Surrogate-model predictions

* α-Al2O3, Re replacing an Al atom next to Si on the O site: ML-predicted HSE06 binding energy of the complex formed via Re_Al(+2) + Si_O(+2) → Re_Al–Si_O(+4) 0.12 eV
* 4H-SiC in P63mc, single F interstitial immediately neighbouring the K interstitial: ML-predicted HSE06 binding energy with the Fermi level at the valence band's top 0.12 eV